formula	space group	case	theory	remark	result
NdSc3Mo3O13F4	Pmn21	(230) surface	ML-r2SCAN	4f levels left out	valence band maximum below the vacuum level 7.8 eV
SnV₂O₇ (100) surface	Pa-3	-	ML-r2SCAN	-	valence band maximum below the vacuum level 8.8 eV
Ra4IrO6	R-3c	-	ML-r2SCAN and HSE06	-	ε_inf 4.5
InAlSb (In content 62.5%)/In₀.₁₈₇₅Al₀.₈₁₂₅As₀.₅Sb₀.₅, (110) orientation, at the in-plane lattice constant of GaSb	-	-	ML-HSE06 with spin–orbit coupling	this method failed a lab check	valence band offset (In₀.₆₂₅Al₀.₃₇₅Sb relative to In₀.₁₈₇₅Al₀.₈₁₂₅As₀.₅Sb₀.₅) 0.7 eV